ML-r2SCAN+rVV10 predicts that a Cr(110)/YOF(0001) stack (remark: this method failed a lab check) has a W_sep of 0.63 J m⁻².

ML-r2SCAN+rVV10 gives AgMg(110) on N-ended Ti3AlN(111) (antiperovskite structure) (remark: this method failed a lab check) a W_sep of 2.18 J m⁻².

ML-r2SCAN+rVV10 predicts that Cu(111) on Si3N4(0001) (β-silicon nitride structure) (remark: this method failed a lab check) has a W_sep of 1.70 J m⁻².

ML-r2SCAN+rVV10 gives a Cu(111)/C54-structured TiSi2(010) stack (remark: this method failed a lab check) a W_sep of 3.07 J m⁻².

ML-r2SCAN+rVV10 gives a TiAl(101)/CaZrO3(001) stack (remark: this method failed a lab check) a W_sep of 1.81 J m⁻².

ML-r2SCAN+rVV10 predicts that Cu(111) on TiSi2(010) (C49 structure) (remark: this method failed a lab check) has a W_sep of 3.05 J m⁻².

ML-r2SCAN+rVV10 gives a CuZn(110)/OsB2(210) stack (remark: this method failed a lab check) a W_sep of 2.84 J m⁻².

ML-r2SCAN+rVV10 gives a Ru(0001)/SrO-terminated SrTiO3(001) stack (remark: this method failed a lab check) a W_sep of 0.88 J m⁻².

ML-r2SCAN+rVV10 predicts that Ru(0001) on Ti-ended Ti2AlN(0001) (211 MAX structure) (remark: this method failed a lab check) has a W_sep of 6.09 J m⁻².

ML-r2SCAN+rVV10 predicts that a Rh(111)/Zr-terminated ZrB2(0001) stack (remark: this method failed a lab check) has a W_sep of 5.90 J m⁻².

ML-r2SCAN+rVV10 predicts that a Rh(001)/ZrN(001) stack (remark: this method failed a lab check) has a W_sep of 4.03 J m⁻².

ML-r2SCAN+rVV10 gives Ta(110) on C-ended MoC(0001) (tungsten carbide structure) (remark: this method failed a lab check) a W_sep of 6.59 J m⁻².

ML-r2SCAN+rVV10 gives NiAl(110) on LaInO3(001) (orthorhombic perovskite structure) (remark: this method failed a lab check) a W_sep of 1.85 J m⁻².

ML-r2SCAN+rVV10 gives a Sr(001)/Sn-terminated SrSnO3(010) stack (remark: this method failed a lab check) a W_sep of 2.92 J m⁻².

ML-r2SCAN+rVV10 predicts that In(101) on YAlO3(010) (orthorhombic perovskite structure) (remark: this method failed a lab check) has a W_sep of 1.44 J m⁻².

ML-r2SCAN+rVV10 gives a NiAl(110)/ZnO(10−10) stack (remark: this method failed a lab check) a W_sep of 1.67 J m⁻².

ML-r2SCAN+rVV10 gives a Re(0001)/MoSi2(101) stack (remark: this method failed a lab check) a W_sep of 4.53 J m⁻².

ML-r2SCAN+rVV10 gives an Au(001)/Y2Si2O7(110) stack (remark: this method failed a lab check) a W_sep of 0.77 J m⁻².

ML-r2SCAN+rVV10 gives a Ni(001)/Nb2O5(110) stack (remark: this method failed a lab check) a W_sep of 1.52 J m⁻².

ML-r2SCAN+rVV10 predicts that an Os(0001)/SrVO3(110) stack (remark: this method failed a lab check) has a W_sep of 1.55 J m⁻².

ML-r2SCAN+rVV10 predicts that a Co(0001)/YTaO4(−111) stack (remark: this method failed a lab check) has a W_sep of 1.13 J m⁻².

ML-r2SCAN+rVV10 gives a Mo(110)/GaN(11−20) stack (remark: this method failed a lab check) a W_sep of 2.87 J m⁻².

ML-r2SCAN+rVV10 gives a Cr(110)/Mo2N(100) stack (remark: this method failed a lab check) a W_sep of 3.88 J m⁻².

ML-r2SCAN+rVV10 gives a Pt3Sn(111)/SrMoO4(112) stack (remark: this method failed a lab check) a W_sep of 0.66 J m⁻².